LaRu2 on 6H-SiC(000-1) | ML-r2SCAN | γ_int: 0.61 J/m^2
CuAl₂(211) covered by Mo(100), fit 3 | ML-r2SCAN+rVV10 (remark: this method failed a lab check) | work of separation per unit area: 4.37 J/m^2
Re12H10Cl2O3 in P-1 | ML-r2SCAN+rVV10 | hole effective mass: 6.1 m_e
K₂OF₃ in P-1, triclinic | ML-r2SCAN+rVV10 | formation energy per atom: -2.10 eV per atom